Estimated by a model fitted to DFT

- Fm-3m Au(110) on Fd-3m Y2Ti2O7(110): estimated r2SCAN+rVV10 (remark: this method failed a lab check: work of separation) work of separation 0.71 J/m²
- Pm-3m TbMg(100) on Fd-3m MgIn2S4(100): estimated r2SCAN+rVV10 (remark: this method failed a lab check: work of separation) work of separation 3.53 J/m²
- film of TiTc(100) on AlF3(01-12): estimated r2SCAN+rVV10 (remark: this method failed a lab check: work of separation) work of separation 0.73 J/m²
- Fd-3m LiGa(100) on Pnma ThSe2(100): estimated r2SCAN+rVV10 (remark: this method failed a lab check: work of separation) work of separation 0.85 J/m²
- film of KCl(110) on CsF(110): estimated r2SCAN+rVV10 work of separation 0.69 J/m²
- film of XeF4(10-2) on Sr2Ta2O7(010): estimated r2SCAN+rVV10 work of separation 0.64 J/m²
- film of ScF3(110) on trigonal La2O3(0001): estimated r2SCAN+rVV10 work of separation 1.19 J/m²
- I41/amd YSi2(001) on P6/mmm NdGa2(10-11): estimated r2SCAN+rVV10 work of separation 1.96 J/m²
- Fm-3m PrH2(111) on P63/mmc La(0001): estimated r2SCAN+rVV10 work of separation 1.61 J/m²
- Ir(111) on YB6(111) (calcium hexaboride structure): estimated r2SCAN+rVV10 (remark: this method has passed no lab check, and failed one on pairs that react) work of separation 3.53 J/m²
- film of ZrB2(10-11) on ZnAs(010): estimated r2SCAN+rVV10 (remark: this method failed a lab check: work of separation) work of separation 1.91 J/m²
- LaGaO3(010) (orthorhombic perovskite structure)/Pd(001) interface: estimated r2SCAN+rVV10 (remark: this method failed a lab check: a work of adhesion's change between two substrates) work of separation 2.04 J/m²
- film of TaO2(101) on Sr4As2O(101): estimated r2SCAN+rVV10 (remark: this method failed a lab check: work of separation) work of separation 1.4 J/m²
- film of Cu2SiS3(010) on In4Sn3O12(001): estimated r2SCAN+rVV10 work of separation 1.6 J/m²
- film of ZrS2(0001) on DyCl3(001): estimated r2SCAN+rVV10 work of separation 0.08 J/m²
- Pm-3m ScPd3(111) on Pmmn Cu3Sn(100): estimated r2SCAN+rVV10 work of separation 3.23 J/m²